Machine-learning estimates, not calculations

At the ML-HSE06 level, a complex of C in place of one Ca atom and Sn substituting for Ca in fluorite CaF2 (remark: shallow levels aren't counted) shows a ε(+4/+2) above the valence band maximum of 4.17 eV. According to ML-predicted HSE06, interstitial O with an interstitial Cu atom as its nearest neighbour in monoclinic HfO2 (space group P21/c) (remark: shallow levels aren't counted) has a -1/-3 level, VBM-referenced of 5.25 eV. According to ML-HSE06, Ba on Al's site next to Zn on Al's site in wurtzite AlN (space group P63mc) (remark: shallow levels aren't counted) has a +2/+1 level relative to the VBM of 0.03 eV. According to surrogate HSE06, P on C's site next to Sb on C's site in 4H-SiC (space group P63mc) (remark: shallow levels aren't counted) has a transition level above valence band (+2/0) of 3.01 eV. At the ML-predicted HSE06 level, the N-on-Ge substitution adjacent to Ga at a site normally held by Si in SiGe, ordered as zinc blende (the real alloy is random) (remark: shallow levels aren't counted) shows a transition level above valence band (0/-1) of 0.89 eV. According to ML-estimated HSE06, Cl on the O site next to a Cu interstitial in monoclinic ZrO2 (space group P21/c) (remark: shallow levels aren't counted) has a (+4/+3) level measured from the valence band maximum of 0.49 eV. According to ML-HSE06, a complex of Ag substituting for Ge and C replacing a Ge atom in diamond-cubic Ge (remark: shallow levels aren't counted) has a 0/-1 level, VBM-referenced of 0.13 eV. At the estimated HSE06 level, a V_Si vacancy beside an Al_Si substitution in α-quartz SiO2 (remark: shallow levels aren't counted) shows a transition level above valence band (0/-1) of 2.16 eV. At the surrogate HSE06 level, one Ge atom in place of a host La atom in the first coordination shell of one Li atom in place of a host La atom in hexagonal La2O3 (remark: shallow levels aren't counted) shows a thermodynamic charge transition level (+1/-1) from the valence band of 1.28 eV. According to ML-HSE06, the Fe_Zn-Zn_i complex in wurtzite ZnO (remark: shallow levels aren't counted) has a transition level for +3/+2 relative to the VBM of 0.36 eV. According to estimated HSE06, the Sb_Si substitutional defect and the K interstitial side by side in diamond cubic Si (space group Fd-3m) (remark: shallow levels aren't counted) has a ε(+2/0) − E_V of 1.03 eV. At the ML-predicted HSE06 level, the first-neighbour pair formed by one H atom in an interstitial position and Mn substituting for Al in alpha-Al2O3 (space group R-3c) (remark: shallow levels aren't counted) shows a E(+2/+1) − E_VBM of 1.63 eV. According to ML-HSE06, Ge at a site normally held by Ga as a nearest neighbour of one Be atom in an interstitial position in wurtzite GaN (remark: shallow levels aren't counted) has a transition level above valence band (+3/+1) of 2.68 eV. At the ML-predicted DFT-HSE06 level, Ti on B's site next to interstitial vanadium (V, which isn't a vacancy) in h-BN (space group P63/mmc) (remark: shallow levels aren't counted) shows a transition level ε(2+/+) measured from the VBM of 1.72 eV. According to ML-HSE06, the nearest-neighbour pair of the Ga_Sb substitutional defect and the N interstitial in GaSb-I (remark: shallow levels aren't counted) has a transition level above valence band (0/-1) of 0.18 eV. According to ML-HSE06, the P_Sc-V_O pair in bixbyite Sc2O3 (remark: shallow levels aren't counted) has a -3/-4 thermodynamic level (from VBM) of 5.54 eV. According to surrogate HSE06, the Cu_Ga-Re_Ga complex in zinc-blende GaAs (remark: shallow levels aren't counted) has a thermodynamic charge transition level (+1/0) from the valence band of 0.06 eV. At the estimated HSE06 level, a complex of substitutional phosphorus on the titanium sublattice and sulfur at an oxygen site in antiferrodistortive SrTiO3 (remark: shallow levels aren't counted) shows a thermodynamic +3/+1 level above the valence band of 1.57 eV. According to ML-estimated HSE06, substitutional Sn on the Si sublattice beside substitutional Sn on the Si sublattice in β-Si3N4 (remark: shallow levels aren't counted) has a -2/-4 level relative to the VBM of 4.98 eV. According to ML-HSE06, C on Ce's site next to Sc on Ce's site in ceria (CeO2) (space group Fm-3m) (remark: shallow levels aren't counted) has a (+2/+1) level measured from the valence band maximum of 0.8 eV. At the ML-estimated HSE06 level, the Li interstitial next to the Hf_Cu substitutional defect in cuprite Cu2O (remark: shallow levels aren't counted) shows a transition level above valence band (+2/+1) of 1.04 eV. At the ML-HSE06 level, the Be-on-In substitution as a nearest neighbour of an interstitial Cl atom in bixbyite In2O3 (remark: shallow levels aren't counted) shows a thermodynamic +1/0 level above the valence band of 0.83 eV. According to estimated HSE06, As on the O sublattice adjacent to Mo occupying one Ga site in β-Ga2O3 (space group C2/m) (remark: shallow levels aren't counted) has a +2/+1 ionization level above the VBM of 2.08 eV. According to surrogate HSE06, one Fe atom in an interstitial position adjacent to the F-on-O substitution in romarchite (SnO) (remark: shallow levels aren't counted) has a position of the +2/+1 level above the VBM of 0.28 eV. According to ML-estimated HSE06, a nearest-neighbor pair of magnesium in place of one zirconium atom and substitutional lanthanum on the zirconium sublattice in Hf0.5Zr0.5O2 in hafnia's polar orthorhombic form, with Hf and Zr in alternate (001) planes (remark: shallow levels aren't counted) has a thermodynamic +2/+1 level above the valence band of 0.4 eV. At the estimated HSE06 level, S on the Se site next to Ti replacing a W atom in 2H-WSe2 (space group P63/mmc) (remark: shallow levels aren't counted) shows an energy of the -1/-2 transition above the valence band top of 0.73 eV. According to surrogate HSE06, the S_O-Sn_Zn pair in InGaZnO4 (space group P2/m) (an ordered alloy) (remark: shallow levels aren't counted) has a transition level above valence band (+6/+4) of 0.05 eV. According to ML-predicted HSE06, the Ag_Ga-C_Ga pair in zinc-blende GaP (remark: shallow levels aren't counted) has a transition level for +1/0 relative to the VBM of 0.08 eV.